Values estimated by a neural network for possibly hypothetical materials.

Crystal, Space group, Case, Theory, Result
Sb2O3, P21/c, -, ML-r²SCAN+rVV10, ε_s 12.8
CuCoTiS4, Imma, (013) surface, ML-DFT-r2SCAN, surface energy per unit area 0.71 J/m2